These calculated values have been blurred a little, so none is exact

When an oxygen vacancy neighboring an oxygen vacancy in cubic scandium oxide (No. 206) is calculated with approximate DFT-HSE06, the transition level ε(3+/2+) measured down from the CBM is 2.65 eV.
When lanthanum incorporated on the zirconium sublattice neighboring nitrogen incorporated on the oxygen sublattice in zircon (ZrSiO4) is calculated with approximate DFT-HSE06, the transition level ε(0/-) measured down from the CBM is 4.42 eV.